Rough figures, taken from calculations and perturbed at random

Compound & Symmetry & System & Theory & Remark & Result \\
\hline
α-Ge & - & interstitial H as a nearest neighbour of a single Sb atom replacing Ge & approximate HSE06 & - & binding energy (positive if they attract) (between neutral defects) 1.85 eV \\
diamond cubic Si & - & complex of substitutional boron on the silicon sublattice and a Ge_Si substitution & approximate HSE06 & - & binding energy of the complex formed via B_Si(-1) + Ge_Si(0) → B_Si–Ge_Si(-1) -0.19 eV \\
wurtzite AlN & - & Ge on Al's site next to Ti on Al's site & approximate HSE06 & - & binding energy in the neutral charge state 1.2 eV \\
α-quartz SiO2 & - & nearest-neighbor pair of a Cu_i interstitial and S in place of one O atom & approximate HSE06 & the host may rearrange around S_O–Cu_i(-1); the host may rearrange around Cu_i(-1) & binding energy of the -1 complex 0.55 eV \\
hexagonal La2O3 & - & Zr substituting for La beside substitutional Sr on the La sublattice & approximate HSE06 & the host may rearrange around Sr_La–Zr_La(+1) & binding energy (positive if they attract) (Sr_La(0) + Zr_La(+1) → Sr_La–Zr_La(+1)) 0.06 eV \\
monoclinic ZrO2 & - & Mg on Zr's site next to interstitial H & approximate HSE06 & - & binding energy (positive if they attract) (Mg_Zr(-2) + H_i(+1) → Mg_Zr–H_i(-1)) 1.2 eV \\
wurtzite ZnO & P63mc & S on O's site next to Sn on Zn's site & approximate HSE06 & - & binding energy with pair and constituents neutral -0.56 eV \\
Hf0.5Zr0.5O2 in hafnia's polar orthorhombic form, with Hf and Zr in alternate (001) planes & - & W on Hf's site next to interstitial O & approximate HSE06 & - & charge-conserving binding energy for W_Hf(+1) + O_i(-2) → W_Hf–O_i(-1) 0.58 eV \\
α-SnO & P4/nmm & K on the Sn site next to N substituting for O & approximate HSE06 & - & binding energy at E_F = mid-gap -1.11 eV \\
monoclinic HfO2 & P21/c & complex of substitutional aluminum on the hafnium sublattice and tin on the hafnium site & approximate HSE06 & the host may rearrange around Al_Hf–Sn_Hf(+1); the host may rearrange around Al_Hf(+1) & binding energy (positive if they attract) (Al_Hf(+1) + Sn_Hf(0) → Al_Hf–Sn_Hf(+1)) 0.16 eV \\
β-Ga2O3 & - & Fe_Ga-Mg_Ga pair & approximate HSE06 & - & complex binding energy, Fe_Ga(0) + Mg_Ga(0) → Fe_Ga–Mg_Ga(0) 0.53 eV \\
HfSiO4 & I41/amd & F substituting for O paired with P at a Si site & approximate HSE06 & - & binding energy with the Fermi level at the valence band's top -1.25 eV \\
4H-SiC & - & As_Si-Cl_C complex & approximate HSE06 & - & neutral binding energy 1.58 eV \\
diamond & - & substitutional Mg on the C site adjacent to Sn substituting for C & approximate HSE06 & - & complex binding energy, Mg_C(+1) + Sn_C(0) + h⁺ → Mg_C–Sn_C(+2) 4.82 eV \\
wurtzite BeO & - & complex of a vacant O site and a H_i interstitial & approximate HSE06 & the atom fills the vacancy & fixed-charge binding energy (q = +1) 3.8 eV \\
θ-Al2O3 & - & Si-on-Al substitution as a nearest neighbour of a single Al vacancy & approximate HSE06 & v_Al(-3) may not be converged & binding energy at E_F = mid-gap 1.75 eV \\
zinc-blende GaAs & F-43m & Ga on As's site next to Mg on Ga's site & approximate HSE06 & - & binding energy associated with Ga_As(+1) + Mg_Ga(-1) → Ga_As–Mg_Ga(0) 0.41 eV \\
cubic In2O3 & - & nearest-neighbor pair of Zr at an In site and Al substituting for In & approximate HSE06 & - & pair binding energy for a Fermi level at the host's own trapped hole's level -0.55 eV \\
cubic Sc2O3 & Ia-3 & one Mg atom in place of a host Sc atom adjacent to the Mg_Sc substitutional defect & approximate HSE06 & the host may rearrange around Mg_Sc–Mg_Sc(+1); the host may rearrange around Mg_Sc(+1) & binding energy of the complex formed via Mg_Sc(0) + Mg_Sc(+1) → Mg_Sc–Mg_Sc(+1) 1.16 eV \\
zinc-blende SiGe & F-43m & vacancy left by a missing Ge atom and C on the Si sublattice on neighbouring sites, an ordered alloy & approximate HSE06 & C_Si–v_Ge(0) can rearrange into a lower defect; C_Si(0) can rearrange into a lower defect; v_Ge(0) can rearrange into a lower defect & binding energy with pair and constituents neutral 0.18 eV \\
wurtzite GaN & - & 1NN complex of Be occupying one Ga site with a single Zn atom replacing Ga & approximate HSE06 & the host may rearrange around Be_Ga–Zn_Ga(+1) & binding energy with the Fermi level at the valence band's top 0.71 eV \\
bixbyite Y2O3 & - & Hf substituting for Y paired with Zr replacing an Y atom & approximate HSE06 & - & energy released by the reaction Hf_Y(+1) + Zr_Y(+1) → Hf_Y–Zr_Y(+2) -0.36 eV \\
beta-Si3N4 & - & complex of the P-on-Si substitution and a single H interstitial at nearest-neighbour separation & approximate HSE06 & - & pair binding energy (P_Si(-1) + H_i(-1) → P_Si–H_i(-2)) 0.8 eV \\
hexagonal BN & - & Be_B-Mg_B pair & approximate HSE06 & Be_B–Mg_B(-2) has rearranged away from the named sites & binding energy (positive if they attract) (Be_B(-1) + Mg_B(-1) → Be_B–Mg_B(-2)) -0.16 eV \\